Machine-learning estimates, not calculations

crystal; space group; system; method; reaction energy gain for C_Zr(0) + Cr_i(0) → C_Zr–Cr_i(0) [eV]
HfZrO4; Pc; 1NN complex of C on the Zr sublattice with a single Cr interstitial, an ordered alloy; surrogate HSE06; 2.2